{"compound": "Hf2O3S", "space_group": "P4/nmm", "method": "ML-hybrid DFT (HSE06)", "estimated band gap [eV]": 3.04}